Properties predicted by machine learning for possibly hypothetical materials:

[ML-r²SCAN] PbMgSi2O6 (C2/c): static dielectric constant = 12.4
[ML-r2SCAN+U and HSE06] PbZn(BO3)2 (R-3): static dielectric constant = 11.6
[ML-PBEsol+U] MnTi₂O₅ (P-1, No. 2): static dielectric constant = 31.9
[ML-r²SCAN] YPO₄ (I4₁/amd, No. 141): static dielectric constant = 8.5